Predictions of a model fitted to DFT for known or invented materials:

Crystal & Symmetry & Theory & Estimated band gap [eV] \\
\hline
Ga₂CoAs₈Pd₁₇ & #221 & ML-r²SCAN & 0.0 \\
Fe₂Ta₂Si₂C & #12 & ML-r²SCAN & 0.0 \\
ZnNi7Al16O32 & Cm & ML-r2SCAN+U & 3.3 \\
Pt₄HfLa₃ & #2 & ML-r²SCAN & 0.0 \\
HfAgCsS₃ & #11 & ML-r2SCAN+rVV10 & 1.2 \\
Sn₃Zn₅La₂ & #99 & ML-r²SCAN & 0.0 \\
Co₁₂CrMo & #107 & ML-r²SCAN & 0.0 \\
Ir₃CaBa₄O₁₂ & #12 & ML-r²SCAN & 0.1 \\